Compound	Symmetry	Case	Method	Remark	Result
Ga1 Sb1 Si3	Cc	H(i)	an ML model of the study of a defect (r²SCAN+rVV10, against HSE06's band edges)	further charges may be stable	ΔHf of the defect at EF = E_VBM + Eg/2 in its most favorable growth limit 1.65 eV
Al0.25Ga0.75As/In0.5Al0.3125Ga0.1875P on GaAs(001)	-	-	ML-HSE06 + SOC	this method failed a lab check	Ec(In0.5Al0.3125Ga0.1875P) - Ec(Al0.25Ga0.75As) 0.05 eV
Cu3NbSe4 (110)/Cu2ZnSiS4 (010) stack	-	-	ML-r²SCAN+rVV10	this method failed a lab check	work of separation (WoS) 0.62 J m⁻²
TiIr3 (110)/MgAl2Se4 (0001) stack	-	-	ML-r²SCAN+rVV10	this method failed a lab check	work of separation (WoS) 1.06 J m⁻²
amorphous Co76B18Ta6	-	-	ML-r2SCAN	a learned potential made the glass	formation energy 0.02 eV/atom
Ta(110) on Li3PO4(110) (lithiophosphate structure)	-	-	ML-r²SCAN+rVV10 with HSE06 band edges	-	Schottky barrier to the conduction band 3.61 eV
TiN (001) coating on Ni2Si (210) (Co2Si structure)	-	-	ML-r²SCAN+rVV10	this method failed a lab check	interfacial cleavage energy 2.03 J m⁻²
Os (0001) coating on TiO2-ended SrTiO3 (001) (cubic perovskite structure)	-	-	ML-r²SCAN+rVV10 with HSE06 band edges	-	Schottky barrier to the conduction band 0.44 eV
YRh5 on top of β-Ga2O3 (100)	-	-	ML-r²SCAN with HSE06 band edges	this method failed a lab check	Schottky barrier to the conduction band 0.33 eV
Pt2Sn3 on top of Ge (110)	-	-	ML-r2SCAN	-	interface energy per unit area 0.65 J m⁻²
Zr4Ge3Sb5	P-4m2	-	ML-r2SCAN	-	shear modulus 67 GPa
Cu2 O9 Sr3 W1(0001) surface	P-3m1	-	ML-r²SCAN+U	-	surface energy 1.07 J m⁻²
Fr2Cs14Ca7LaO12	P-6	-	ML-r2SCAN	-	shear modulus 5.6 GPa
Cd1 Cs2 Ge1 Te4	C2/c	-	ML-r²SCAN+rVV10	-	bulk modulus B0 17.2 GPa
W alloyed with Ta (T = 450 K)	-	-	ML-r2SCAN	-	ΔG_seg at grain boundaries -0.25 eV
Mn	I-43m	Mg at infinite dilution	ML-r2SCAN	-	solution energy relative to the elemental solute 0.16 eV